Machine-learning estimates for possibly hypothetical materials (not simulated directly):

Q: What does ML-r²SCAN+rVV10 give for bilayer HfNCl (remark: this method failed a lab check)?
A: The work of separation W_sep is 0.251 J m⁻².

Q: What does ML-r²SCAN+rVV10 give for a two-layer Hf₅P₂I₄ slab (remark: this method failed a lab check)?
A: The work of separation W_sep is 0.322 J m⁻².

Q: What does ML-r²SCAN+rVV10 give for the NiBr₃ bilayer (space group No. 151) (remark: this method failed a lab check)?
A: The work of separation W_sep is 0.243 J m⁻².

Q: What does ML-r²SCAN+rVV10 give for a two-layer WCu₂Se₄ slab (remark: this method failed a lab check)?
A: The work of separation W_sep is 0.311 J m⁻².

Task: estimate the ML-r²SCAN+rVV10 result for bilayer LuS3 (remark: this method failed a lab check).
Answer: work of separation W_sep 0.353 J m⁻²

Task: estimate the ML-r²SCAN+rVV10 result for bilayer K2Hf(OH)6 (remark: this method failed a lab check).
Answer: work of separation W_sep 0.450 J m⁻²

Task: estimate the ML-r²SCAN+rVV10 result for a two-layer Ta₂TiSe₇ slab (remark: this method failed a lab check).
Answer: work of separation W_sep 0.337 J m⁻²

Task: estimate the ML-r²SCAN+rVV10 result for a two-layer SbI₃ slab (remark: this method failed a lab check).
Answer: work of separation W_sep 0.192 J m⁻²

Q: What does ML-r²SCAN+rVV10 give for bilayer ThPdTe5 (remark: this method failed a lab check)?
A: The work of separation W_sep is 0.354 J m⁻².

Task: estimate the ML-r²SCAN+rVV10 result for bilayer YTe3 (remark: this method failed a lab check).
Answer: work of separation W_sep 0.380 J m⁻²

Task: estimate the ML-r²SCAN+rVV10 result for the La₂SiBr₂ bilayer (space group No. 166) (remark: this method failed a lab check).
Answer: work of separation W_sep 0.203 J m⁻²

Task: estimate the ML-r²SCAN+rVV10 result for bilayer La2I5 (remark: this method failed a lab check).
Answer: work of separation W_sep 0.222 J m⁻²

Task: estimate the ML-r²SCAN+rVV10 result for a two-layer Ga₂S₅ slab (remark: this method failed a lab check).
Answer: work of separation W_sep 0.294 J m⁻²

Task: estimate the ML-r²SCAN+rVV10 result for a two-layer CrTaSe₄ slab (remark: this method failed a lab check).
Answer: work of separation W_sep 0.332 J m⁻²

Q: What does ML-r²SCAN+rVV10 give for bilayer BiOI (remark: this method failed a lab check)?
A: The work of separation W_sep is 0.270 J m⁻².

Q: What does ML-r²SCAN+rVV10 give for a two-layer CuTe slab (remark: this method failed a lab check)?
A: The work of separation W_sep is 0.344 J m⁻².

Task: estimate the ML-r²SCAN+rVV10 result for a two-layer TaTe₄Cl slab (remark: this method failed a lab check).
Answer: work of separation W_sep 0.308 J m⁻²

Q: What does ML-r²SCAN+rVV10 give for a two-layer AsS₂ slab (remark: this method failed a lab check)?
A: The work of separation W_sep is 0.286 J m⁻².

Q: What does ML-r²SCAN+rVV10 give for bilayer NbOsS4 (remark: this method failed a lab check)?
A: The work of separation W_sep is 0.370 J m⁻².

Task: estimate the ML-r²SCAN+rVV10 result for a two-layer YGaI slab (remark: this method failed a lab check).
Answer: work of separation W_sep 0.236 J m⁻²

Task: estimate the ML-r²SCAN+rVV10 result for bilayer MnSe2 (remark: this method failed a lab check).
Answer: work of separation W_sep 0.316 J m⁻²

Task: estimate the ML-r²SCAN+rVV10 result for bilayer TeNBr (remark: this method failed a lab check).
Answer: work of separation W_sep 0.242 J m⁻²

Q: What does ML-r²SCAN+rVV10 give for bilayer GaTe (remark: this method failed a lab check)?
A: The work of separation W_sep is 0.232 J m⁻².

Task: estimate the ML-r²SCAN+rVV10 result for bilayer TaTiTe5 (remark: this method failed a lab check).
Answer: work of separation W_sep 0.367 J m⁻²